Estimated by a model fitted to DFT

Task: estimate the surrogate r²SCAN+rVV10 result for a fluorite-type NiSi2(111)/spinel Ag2MoO4(111) junction (remark: this method failed a lab check: work of separation).
Answer: separation work 1.45 J/m²

Q: What does surrogate r²SCAN+rVV10 give for the ZrO2-terminated BaZrO3(001)/TiN(001) interface (remark: this method failed a lab check: a work of adhesion's change between two substrates)?
A: The ideal work of separation (W_sep) is 1.01 J/m².

Task: estimate the surrogate r²SCAN+rVV10 result for a rhombohedral Sr2NBr(10-11)/cubic Xe(111) junction.
Answer: separation work 0.17 J/m²

Q: What does surrogate r²SCAN+rVV10 give for the Ca-terminated CaTiO3(010)/Pb(001) interface (remark: this method failed a lab check: a work of adhesion's change between two substrates)?
A: The ideal work of separation (W_sep) is 0.41 J/m².

Task: estimate the surrogate r²SCAN+rVV10 result for a hexagonal YGa2(10-11)/cubic TmMg(100) junction.
Answer: separation work 2.38 J/m²

Task: estimate the surrogate r²SCAN+rVV10 result for a hexagonal Zr(10-11)/tetragonal TiSb2(110) junction.
Answer: separation work 3.4 J/m²

Task: estimate the surrogate r²SCAN+rVV10 result for a hexagonal NbN(10-10)/tetragonal Hf3Ge(100) junction.
Answer: separation work 3.81 J/m²

Q: What does surrogate r²SCAN+rVV10 give for a tetragonal Hf3Ge(110)/C15 YRh2(110) junction?
A: The separation work is 5.07 J/m².